Compound  Space group  System  Theory  Result
C2H6BrNO4S2  P21/c  -  ML-r2SCAN+rVV10 shifted to the HSE06 gap  lowest photon energy with direct absorption coefficient α_dir ≥ 1 μm⁻¹ 5.61 eV
Pd6AuIn2  C2/m  -  ML-DFT (r2SCAN)  product of resistivity and mean free path 12.2 ×10⁻¹⁶ Ω m²
CsCa₂Se  R-3m  -  ML-DFT (r2SCAN)  magnetic moment per atom 0.008 Bohr magnetons per atom
La5PS4  I4/m  -  ML-DFT (r2SCAN)  bulk resistivity times mean free path along the axis where the product is largest 15.2 ×10⁻¹⁶ Ω m²
InAs/Al₀.₈₇₅Ga₀.₁₂₅As₀.₀₆₂₅Sb₀.₉₃₇₅ heterojunction grown on InP(001)  -  -  ML-HSE06+SOC  estimated E_g(InAs) 0.325 eV
Rb₂GeO₂S  C2/m  -  ML-DFT (r2SCAN)  r2SCAN gap without SOC 3.54 eV
NaSr2AcTi4O12  P1  -  ML-DFT (r2SCAN)  c-axis electron effective mass 0.91 mₑ
ScRhSi(001) surface  Pnma  -  ML-DFT (r2SCAN)  scalar surface stress ½ Tr f (positive if tensile) 1.29 N/m
SrThAs₂S₈  P2₁2₁2₁  at 300 K  ML-r2SCAN+rVV10  phonon frequency below which 50% of the heat is carried 27.0 cm-1
Ru3CuAl4  Pmmm  -  ML-DFT (r2SCAN)  N(E_F) including spin-orbit coupling 0.240 per eV per atom
MnSnF₆  C2/m  -  ML-r2SCAN+SOC  spin-splitting parameter α of the valence band 0.0000 eV Å
Na4V2P6Rh2O23  Cmc21  -  ML-r2SCAN+U and HSE06  IR intensity summed over all modes 29286 km/mol
NiCuAl  P4/nmm  -  ML-DFT (r2SCAN)  reflectivity (450 nm) 46.6 %
La2InAl  Amm2  -  ML-DFT (r2SCAN)  daylight transmittance of a 10 nm film 25.6 %
CaSi2GeC2O9  R-3  -  ML-r2SCAN shifted to the HSE06 gap  ordinary refractive index at 589 nm 1.81
CoMnSiO₄  Pnma  -  ML-DFT (r2SCAN)  hole effective mass along c 8.1 mₑ
Ru₃Ge₂  P-6m2  -  ML-DFT (r2SCAN)  imaginary permittivity ε″ at 633 nm 26.0
P63/mmc MoTe2(0001) on C2/m In2Si2O7(110)  -  -  ML-r2SCAN+rVV10 with HSE06 band edges  CBO (MoTe₂ relative to In₂Si₂O₇) -0.53 eV
C₂H₆ClBrO₄Se₂  P2₁/c  -  ML-r2SCAN+rVV10 shifted to the HSE06 gap  refractive index extrapolated to infinite wavelength 1.81
SrIn₂Ga₂  I4/mmm  -  ML-DFT (r2SCAN)  elastic stiffness constant C33 97 GPa
KIn₃(SO₄)₂(OH)₆  P2₁/c  -  ML-DFT (r2SCAN)  electronic zero-frequency reflectivity R(0) 0.0617
NaPt₂S₃  P-3m1  -  ML-r2SCAN+rVV10 and r2SCAN  dimensionless Fröhlich coupling strength for electrons 0.47
Hf₂Ti₄Al₃Au  P-62m  -  ML-DFT (r2SCAN)  average sound velocity 3.23 km s⁻¹
BaSiGe₂(101) surface  P4/ncc  -  ML-DFT (r2SCAN)  scalar surface stress ½ Tr f (positive if tensile) 0.81 N/m